Rough figures, taken from calculations and perturbed at random.

Evaluating the (0/−) charge transition level below the CBM for a nearest-neighbor Zn_Ga–In_Ga pair in GaN with approximate HSE06 gives about 2.94 eV.
Density functional theory with approximate r2SCAN puts the binding energy Eb (> 0 is attractive) for Ta_Hf⁰ + Zr_Hf⁰ → (Ta_Hf-Zr_Hf)⁰ for Ta on Hf's site next to Zr on Hf's site in HfO2 (Pca21) at -0.1 eV.
Note that the approximate r2SCAN (VASP, relaxed) change in electron Schottky barrier height for the P_Ge substitutional defect with 4 Ti, 1 Ge and 1 Si neighbours in the a-Ti₀.₆₂(Si,Ge)0.38 contact layer on Si₀.₅Ge₀.₅ (site 2 of sample 2) is about -0.2 eV.
The approximate r2SCAN+rVV10 number for the unrelaxed separation energy per unit area of the ML PtSe₂/PtTe₂ interface is 0.6 J m⁻².
Evaluating the (−/2−) charge transition level above the VBM for a nearest-neighbor Sc_Si–B_C pair in 4H-SiC (remark: B_C–Sc_Si can rearrange into a lower defect) with approximate r2SCAN gives about 1.70 eV.
The approximate r2SCAN+rVV10 with HSE06 band edges functional places the valence band step from BN to HfS₂ for monolayer BN stacked on monolayer HfS₂ (remark: this method failed a lab check: barrier for holes) at 0.11 eV.
Evaluating the binding energy Eb (> 0 is attractive) for neutral defects for a nearest-neighbor Si_B–Mg_B pair in c-BN with approximate HSE06 gives about 6.0 eV.
The approximate HSE06 number for the (0/−) charge transition level above the VBM of Ti on Ga's site next to Zn on Ga's site in beta-Ga2O3 (C2/m) is about 4.2 eV.
In the case of the interface of Si₀.₂₁₈₇₅Ge₀.₆₈₇₅Sn₀.₀₉₃₇₅ with Ge, pseudomorphic on Ge(001), the valence band step from Ge to Si₀.₂₁₈₇₅Ge₀.₆₈₇₅Sn₀.₀₉₃₇₅ from approximate HSE06+SOC is -0.11 eV.
For the (2+/0) charge transition level above the VBM for a nearest-neighbor Va_N–O_N pair in sinoite (Si₂N₂O), the approximate PBE0 value is 2.3 eV.
For the segregation energy at the most favorable site of Sc dissolved in Cu at 850 K, approximate r2SCAN yields -0.94 eV.
Turning to monolayer PtTe₂ stacked on monolayer W₀.₂₅Mo₀.₇₅Se₂ (remark: this method failed a lab check: barrier for holes), the approximate r2SCAN+rVV10 with HSE06 band edges valence band step from PtTe₂ to Mo₀.₇₅W₀.₂₅Se₂ amounts to about -0.5 eV.
Based on approximate r2SCAN, the unrelaxed interfacial separation energy per unit area for the interface between largely disordered NiPb and Al₂O₃, with 2 interfacial O atoms per nm² (remark: a learned potential made the glass) is estimated at 0.77 J m⁻².
